Estimates, from a fitted model

Table. ML-estimated Debye temperature [K].
La2Ni, 163
barium nickel antimonide (BaNi$_{2}$Sb$_{2}$), 207
Cr$_{0.09}$Ir$_{0.81}$Sb$_{0.84}$Se, 280
LiTe$_{4}$Cl$_{2}$, 162
magnesium peroxide, 816
lanthanum nickel iridium oxide (LaNi$_{3}$Ir$_{4}$O$_{12}$), 396
BiZnSeO, 213
Ge$_{3}$LaRu, 299